Estimates for ideal, clean interfaces

{"compound": "LiF(100) [Fm-3m]/ZnIn2Se4(100) [I-4] interface", "method": "surrogate r2SCAN+rVV10", "work of separation per unit area [J/m²]": 0.13}
{"compound": "Cu3VS4(110) [P-43m]/ZrS3(001) [P2_1/m] interface", "method": "surrogate r2SCAN+rVV10", "work of separation per unit area [J/m²]": 0.58}
{"compound": "ZrN(100) [Fm-3m]/Ba2ZnN2(101) [I4/mmm] interface", "method": "surrogate r2SCAN+rVV10", "remark": "this method failed a lab check: work of separation", "work of separation per unit area [J/m²]": 1.12}
{"compound": "R-3c AlF3(11-20) on Fm-3m RbBr(110)", "method": "surrogate r2SCAN+rVV10", "work of separation per unit area [J/m²]": 0.39}
{"compound": "RuO2(101) (rutile type) covered by Ti(0001)", "method": "surrogate r2SCAN+rVV10", "remark": "this method has passed no lab check, and failed one on pairs that react", "interface separation energy [J/m²]": 7.08}
{"compound": "Fm-3m Ag(110) on Pm-3m SrTiO3(100)", "method": "surrogate r2SCAN+rVV10", "remark": "this method failed a lab check: work of separation", "work of separation per unit area [J/m²]": 1.05}
{"compound": "NbP(103) [I4_1md]/GaN(10-10) [P6_3mc] interface", "method": "surrogate r2SCAN+rVV10", "remark": "this method failed a lab check: work of separation", "work of separation per unit area [J/m²]": 1.84}
{"compound": "Pnma NiSi(001) on Pm-3m NbO(110)", "method": "surrogate r2SCAN+rVV10", "work of separation per unit area [J/m²]": 2.27}
{"compound": "Im-3m W(110) on Fm-3m TaC(100)", "method": "surrogate r2SCAN+rVV10", "work of separation per unit area [J/m²]": 3.92}
{"compound": "Co2Si(100) [Pnma]/BiO2(111) [C2/c] interface", "method": "surrogate r2SCAN+rVV10", "remark": "this method failed a lab check: work of separation", "work of separation per unit area [J/m²]": 4.02}
{"compound": "Ba2Nb5O9(001) [P4/mmm]/Ba2In2O5(100) [Ima2] interface", "method": "surrogate r2SCAN+rVV10", "remark": "this method failed a lab check: work of separation", "work of separation per unit area [J/m²]": 2.07}
{"compound": "ZrW2(110) [Fd-3m]/LaCuO3(10-14) [R-3c] interface", "method": "surrogate r2SCAN+rVV10", "work of separation per unit area [J/m²]": 5.58}
{"compound": "Nb(110) [Im-3m]/TaB2(10-12) [P6/mmm] interface", "method": "surrogate r2SCAN+rVV10", "work of separation per unit area [J/m²]": 4.36}
{"compound": "In(110) [I4/mmm]/WC(11-20) [P-6m2] interface", "method": "surrogate r2SCAN+rVV10", "work of separation per unit area [J/m²]": 2.44}
{"compound": "CuAu3(100) [Pm-3m]/NdHg(110) [Pm-3m] interface", "method": "surrogate r2SCAN+rVV10", "work of separation per unit area [J/m²]": 2.55}
{"compound": "TaN(10-10) [P-6m2]/Al(110) [Fm-3m] interface", "method": "surrogate r2SCAN+rVV10", "work of separation per unit area [J/m²]": 2.15}
{"compound": "Cr(100) [Im-3m]/HfH2(101) [I4/mmm] interface", "method": "surrogate r2SCAN+rVV10", "work of separation per unit area [J/m²]": 2.82}
{"compound": "NbAu2(10-10) [P6/mmm]/Hf(0001) [P6_3/mmc] interface", "method": "surrogate r2SCAN+rVV10", "work of separation per unit area [J/m²]": 4.99}
{"compound": "I41/amd ScVO4(110) on R-3m CuInO2(01-12)", "method": "surrogate r2SCAN+rVV10", "work of separation per unit area [J/m²]": 0.86}
{"compound": "Mo(111) [Im-3m]/IrO2(110) [P4_2/mnm] interface", "method": "surrogate r2SCAN+rVV10", "work of separation per unit area [J/m²]": 3.75}
{"compound": "Cu2CdSiTe4(001) [I-42m]/Cu2O(110) [Pn-3m] interface", "method": "surrogate r2SCAN+rVV10", "work of separation per unit area [J/m²]": 1.24}
{"compound": "TiSi(110) [Pnma]/Ca2Ta2O7(110) [Fd-3m] interface", "method": "surrogate r2SCAN+rVV10", "remark": "this method failed a lab check: work of separation", "work of separation per unit area [J/m²]": 1.04}
{"compound": "ZrO2(110) [Fm-3m]/Lu2Sn2O7(110) [Fd-3m] interface", "method": "surrogate r2SCAN+rVV10", "work of separation per unit area [J/m²]": 2.03}
{"compound": "TaAs(001) [I4_1md]/Pd3Te2(010) [Cmcm] interface", "method": "surrogate r2SCAN+rVV10", "work of separation per unit area [J/m²]": 1.45}